Estimated by a model fitted to DFT

B on Al's site next to a vacancy of Al in theta-Al2O3 (space group C2/m) was studied in ML-predicted HSE06, where its association energy (EF at the CBM, positive if bound) equals 0.22 eV. Within ML-predicted HSE06, La on C's site next to interstitial Ni in C (space group Fd-3m) is found to have an association energy (La_C (q = +1) + Niᵢ (q = +1) ⇌ (La_C–Niᵢ) (q = +2), positive if bound) of 1.85 eV. A complex of arsenic substituting for oxygen and phosphorus substituting for oxygen in bixbyite In₂O₃ was studied in estimated HSE06, where its association energy (As_O (q = +3) + P_O (q = +5) ⇌ (As_O–P_O) (q = +8), positive if bound) equals -2.57 eV. A complex of beryllium substituting for gallium and lanthanum substituting for gallium in zinc-blende GaSb was studied in ML-estimated HSE06, where its association energy (Be_Ga (q = -1) + La_Ga (q = 0) ⇌ (Be_Ga–La_Ga) (q = -1), positive if bound) equals 0.19 eV. Within surrogate HSE06, a complex of molybdenum substituting for indium and an interstitial nickel atom in zinc-blende InP (space group F4̄3m, #216) is found to have an association energy (Mo_In (q = -1) + Niᵢ (q = 0) ⇌ (Mo_In–Niᵢ) (q = -1), positive if bound) of 0.38 eV. Within ML-HSE06, a complex of barium substituting for gallium and tin substituting for gallium in ZnGaInO₄ (space group P2/m, #10) (long-range-ordered alloy) is found to have an association energy (Ba_Ga (q = +1) + Sn_Ga (q = +1) ⇌ (Ba_Ga–Sn_Ga) (q = +2), positive if bound) of -0.17 eV. A complex of germanium substituting for silicon and interstitial silicon in 3C-SiC was studied in ML-predicted HSE06, where its association energy (neutral defects, positive if bound) equals -0.16 eV. Within surrogate HSE06, Al on Sn's site next to Ti on Sn's site in α-SnO (space group P4/nmm) is found to have an association energy (Al_Sn (q = -1) + Ti_Sn (q = 0) ⇌ (Al_Sn–Ti_Sn) (q = -1), positive if bound) of -0.02 eV. Ag on W's site next to C on Se's site in 2H-WSe2 (space group P63/mmc) was studied in ML-predicted HSE06, where its association energy (Ag_W (q = -2) + C_Se (q = -1) ⇌ (Ag_W–C_Se) (q = -3), positive if bound) equals -0.24 eV. Within ML-estimated HSE06, a complex of titanium substituting for molybdenum and an interstitial vanadium atom in molybdenite (MoS₂) (space group P6₃/mmc, #194) is found to have an association energy (EF at the VBM, positive if bound) of 1.27 eV. Sc on Si's site next to Se on Si's site in diamond cubic Si (space group Fd-3m) was studied in estimated HSE06, where its association energy (neutral defects, positive if bound) equals 2.06 eV. Within ML-HSE06, a complex of carbon substituting for nitrogen and silicon substituting for nitrogen in wurtzite GaN is found to have an association energy (C_N (q = +1) + Si_N (q = +3) ⇌ (C_N–Si_N) (q = +4), positive if bound) of 2.93 eV.